Q: What does ML-RPBE give for a (010) slab of anticotunnite magnesium germanide?
A: The nitrogen adsorption energy calculated with the RPBE functional is 0.12 eV.

Q: What does ML-r2SCAN give for Ag1 F6 Na2 in C2/m?
A: The predicted E<sub>g</sub> is 0.58 eV.